Estimates, from a fitted model

Columns: ML-estimated elastic constant C12 [gigapascals]; ML-estimated atomic volume [Å^3]
Mn0.768Cr0.88Fe0.032Co6.32 130, 11.39
Ag0.93Sn0.07 80, 17.34
ClISr 18, 32.1
Ge12Pt4Sc2Zr 80, 17.49
Mo3Mg4.4Te2.6 49, 20.5
K2Rb3Sn2 9, 44.8
TiN0.8736C0.0364 130, 9.81
Ba2CoI6 15, 38.9